orthorhombic LaYWO$_6$ [No. 26] by ML-r2SCAN+U => shear wave velocity 3.07 km/s
Pnnm FeAs$_2$ (010) with a Fm-3m Ca (110) overlayer by ML-r2SCAN+rVV10 => dipole-induced potential shift at the interface -2.17 eV
cubic Zn$_2$IrNi [No. 225] by ML-r2SCAN meta-GGA => cohesive energy 3.89 eV per atom
trigonal BiMnTaO$_6$ [No. 163] by ML-r2SCAN+U => energy separation to the next valence band of the same spin 0.440 eV
tetragonal TiRh$_4$Pd$_3$ [No. 123] by ML-r2SCAN meta-GGA => minimum plasma frequency 4.21 eV
tetragonal ErBi$_2$O$_4$Cl [No. 123], N dopant on an O site (NO) by ML-HSE06 hybrid DFT (remark: further charges may be stable; 4f levels left out) => (+1/0) donor level below the conduction band 1.61 eV
orthorhombic AlGeF$_5$ [No. 71] by ML-r2SCAN shifted to the HSE06 gap => direct absorption coefficient at 589 nm 0.0 per μm
P-4m2 HgCdTe$_2$ (112) [zincblende (110)] with a Fm-3m Ac (100) overlayer by ML-r2SCAN+rVV10 => dipole-induced potential shift at the interface -1.70 eV